These calculated values have been blurred a little, so none is exact

monoclinic HfO2, F_O-N_i complex by approximate HSE06 (remark: F_O–N_i can rearrange into a lower defect) → +2/0 level, VBM-referenced 2.82 eV
4H-SiC, 1NN complex of one N atom in place of a host C atom with the O interstitial by approximate HSE06 → ε(+1/-1) above the valence band maximum 1.39 eV
α-Al2O3, nearest-neighbor pair of a missing O atom and N at an O site by approximate HSE06 → E(+1/0) − E_VBM 4.11 eV
Hf0.5Zr0.5O2 in hafnia's polar orthorhombic form, with Hf and Zr in alternate (001) planes, first-neighbour pair formed by the Al-on-Zr substitution and Ga occupying one Hf site by approximate HSE06 (remark: the host may rearrange around Al_Zr–Ga_Hf(+1); the host may rearrange around Al_Zr–Ga_Hf(0)) → +1/0 charge-state transition energy above the VBM 1.12 eV
silicon, one Ga atom in place of a host Si atom with Al on the Si sublattice as its nearest neighbour by approximate HSE06 → position of the 0/-1 level above the VBM 0.21 eV
α-quartz SiO2, Mg_Si-Zr_Si complex by approximate HSE06 (remark: Mg_Si–Zr_Si(0) has rearranged away from the named sites; the host may rearrange around Mg_Si–Zr_Si(0)) → ε(0/-2) above the valence band maximum 3.81 eV
β-Ga2O3, nearest-neighbor pair of an O_i interstitial and Ge substituting for Ga by approximate HSE06 → transition level above valence band (+1/-1) 2.88 eV
bulk 2H-WS2, O_S-V_W complex by approximate HSE06 → transition level above valence band (0/-1) 0.05 eV
C (Fd-3m), carbon atom at an interstitial site beside substitutional tin on the carbon sublattice by approximate HSE06 (remark: Sn_C–C_i(0) may not be converged; Sn_C–C_i(-1) may not be converged) → 0/-1 level relative to the VBM 3.08 eV